Estimates, from a fitted model

Table. ML-estimated bandgap [eV].
AgAl0.79Ga0.21Te2, 1.96
Ag3Ce2Te9Tl3, 0.54
Sr5La3TmI2O10, 4.53
strontium selenogallate, 2.93
LiSr4C3I3O6, 4.24
NdAl2.1In0.9S6, 2.30
K0.85Na0.15NbSe2O7, 3.88
BaIn0.6Al3.4Se7, 3.10
In2FeS3.94Se0.06, 1.40
AuSe2V, 0.35
Mg2Ag3PS6, 2.98
CuFeCrS2 [#36], 0.95
Li3AuN2, 1.79
Bi0.46In1.54Se2.48S0.52, 1.23
K0.25Rb3.75SnS4, 2.85
MgCdSnS4, 2.49
GaSe0.2Te0.8, 1.54
La0.1Mn0.9PS3, 2.83
MgCd1.5Hg0.5ZnSe4, 1.99
La4(GeS4)3, 2.75
Cd0.22Zn0.78Se, 2.34
BaCa2(PO4)2 [#166], 7.19
Sr6MgH6N5Cl5, 4.00
Ga2CuF8 [#14], 4.30
TiMnO4, 1.62
Rb2GdLiCl6, 6.07
Lu1.96In0.04O3, 5.61
Y1.3La0.7O3, 5.43
CaNa2SnO4, 4.48
Li0.9MnH0.1P2O7, 2.78
Cu0.8Cd0.2Se3Br, 1.44
Co0.9Fe0.1F2, 5.04